Surrogate-model predictions

RuAl(110) on HfSiO4(100) (zircon structure) / ML-predicted r2SCAN+rVV10 (remark: this method failed a lab check: a work of adhesion's change between two substrates) / interfacial work of separation: 1.01 J m⁻²
monoclinic TaTe$_{2}$(20$\bar{1}$)/trigonal Ta$_{2}$C(01$\bar{1}$1) junction / ML-predicted r2SCAN+rVV10 / interfacial work of separation: 1.38 J m⁻²
B1 TbTe(100)/tetragonal Zr$_{2}$Si(101) junction / ML-predicted r2SCAN+rVV10 / interfacial work of separation: 1.61 J m⁻²
P63/mmc Pm(0001) on Pm-3m ScRh3(111) / ML-predicted r2SCAN+rVV10 / interfacial work of separation: 3.54 J m⁻²
Ni(111) on a fluorite-type CeO$_{2}$(110) substrate / ML-predicted r2SCAN+rVV10 (remark: this method failed a lab check: a work of adhesion's change between two substrates) / interfacial work of separation: 1.65 J m⁻²
cubic ZnGa$_{2}$O$_{4}$(110)/tetragonal Pb$_{2}$ZrTiO$_{6}$(100) [perovskite (110)] junction / ML-predicted r2SCAN+rVV10 / interfacial work of separation: 2.83 J m⁻²
orthorhombic Ni$_{2}$Si(001)/rhombohedral LiPb(01$\bar{1}$2) junction / ML-predicted r2SCAN+rVV10 / interfacial work of separation: 2.29 J m⁻²
monoclinic CuAl(11$\bar{2}$)/cubic ZrO$_{2}$(110) junction / ML-predicted r2SCAN+rVV10 (remark: this method failed a lab check: work of separation) / interfacial work of separation: 1.51 J m⁻²
cubic CsH(100)/trigonal ZrS$_{2}$(0001) junction / ML-predicted r2SCAN+rVV10 / interfacial work of separation: 0.36 J m⁻²
rhombohedral InF$_{3}$(10$\bar{1}$4)/cubic LiCl(100) junction / ML-predicted r2SCAN+rVV10 / interfacial work of separation: 0.68 J m⁻²
Fm-3m Cu(111) on R-3c Ti2O3(11-20) / ML-predicted r2SCAN+rVV10 / interfacial work of separation: 1.48 J m⁻²
orthorhombic CrB(021)/hexagonal TaS$_{2}$(0001) junction / ML-predicted r2SCAN+rVV10 / interfacial work of separation: 2.77 J m⁻²
tetragonal Nb$_{5}$Se$_{4}$(110)/B2 LiTl(100) junction / ML-predicted r2SCAN+rVV10 / interfacial work of separation: 1.14 J m⁻²
cubic LaRu$_{2}$(111)/hexagonal Zn(10$\bar{1}$0) junction / ML-predicted r2SCAN+rVV10 / interfacial work of separation: 2.61 J m⁻²
monoclinic Co$_{2}$Al$_{9}$(011)/rhombohedral NiS(11$\bar{2}$0) junction / ML-predicted r2SCAN+rVV10 / interfacial work of separation: 2.02 J m⁻²
Imm2 Cu2SnTe3(010) on I41/amd Sn(100) / ML-predicted r2SCAN+rVV10 / interfacial work of separation: 0.55 J m⁻²